Neural-network predictions for real and hypothetical materials (not first-principles results):

When PuHgBi<sub>2</sub>P<sub>2</sub>O<sub>11</sub> (P-4m2, tetragonal) is calculated with ML-r2SCAN, the cohesive energy is 4.82 eV/atom.